Estimates for ideal, clean interfaces

Compound, Functional, Remark, Interface separation energy [J/m2]
titanium disilicide (001) (Fddd) on top of indium phosphide (111)B, ML-estimated r2SCAN+rVV10, this method failed a lab check: work of separation, 1.98
indium monotelluride (100) on top of copper germanide (100), ML-estimated r2SCAN+rVV10, -, 1.05